Machine-learning estimates, not calculations

| formula | space group | system | method | remark | result |
|---|---|---|---|---|---|
| polar orthorhombic HfO2 | - | complex of W on the Hf sublattice and one Se atom in place of a host O atom at nearest-neighbour separation | ML-estimated HSE06 | - | binding energy with pair and constituents neutral 0.72 eV |
| HfZrO4 | Pc | complex of gallium in place of one zirconium atom and lanthanum in place of one hafnium atom, an ordered alloy | ML-estimated HSE06 | shallow levels aren't counted | 0/-2 thermodynamic level (from VBM) 1.33 eV |
| wurtzite ZnO | - | interstitial Li paired with an extra, interstitial O atom | ML-predicted HSE06 | - | binding energy (positive if they attract) (Li_i(+1) + O_i(0) → Li_i–O_i(+1)) 0.26 eV |
| hexagonal La2O3 | - | complex of aluminum in place of one lanthanum atom and carbon replacing an oxygen atom | estimated HSE06 | - | neutral complex dissociation energy 1 eV |
| HfSiO4 | I41/amd | N on O's site next to Ta on Hf's site | ML-estimated HSE06 | shallow levels aren't counted | +6/+5 thermodynamic level (from VBM) 0.5 eV |
| β-Si3N4 | - | sodium substituting for silicon next to a missing silicon atom | surrogate HSE06 | - | neutral complex dissociation energy 3.13 eV |
| InGaZnO4 | P2/m | complex of hafnium substituting for zinc and a zirconium atom occupying a zinc site, an ordered alloy | estimated HSE06 | - | binding energy of the +4 complex -0.96 eV |
| bixbyite In2O3 | - | one Na atom in an interstitial position in the first coordination shell of substitutional Hf on the In site | estimated HSE06 | - | binding energy evaluated at the conduction band's bottom -0.32 eV |
| zinc-blende ZnTe | - | Si_int [+2] | ML-estimated HSE06 | - | hopping barrier for long-range diffusion 0.76 eV |
| C-type Y2O3 | - | Li_i defect immediately neighbouring substitutional K on the Y site | ML-HSE06 | - | E_B (neutral) 4.66 eV |
| SiO2 | P3221 | migration of interstitial zirconium, α-quartz, charge 0 | ML-predicted r2SCAN | - | hopping barrier for long-range diffusion 0.56 eV |
| wurtzite AlN | - | interstitial Br, q = +3 | ML-predicted r2SCAN | - | migration barrier 1.99 eV |
| anatase (TiO2) | - | 1NN complex of one Cl atom in place of a host O atom with Mg occupying one Ti site | estimated HSE06 | shallow levels aren't counted | thermodynamic +1/-1 level above the valence band 1.39 eV |
| MoS2 | - | Ru(i) in charge state +2, bulk 2H | ML-estimated HSE06 | - | migration barrier 1.36 eV |
| wurtzite GaN | P63mc | interstitial Li next to interstitial vanadium (V, which isn't a vacancy) | ML-HSE | - | E_bind for Li(i)^+1 + vanadium(i)^+2 -> (Li(i)-vanadium(i))^+3 (> 0 is attractive) -0.66 eV |
| rhombohedral LaAlO3 | - | Fe_Al substitutional defect and a single Si atom replacing Al side by side | ML-estimated HSE06 | - | association energy for Fe_Al(0) + Si_Al(+1) → Fe_Al–Si_Al(+1) 0.09 eV |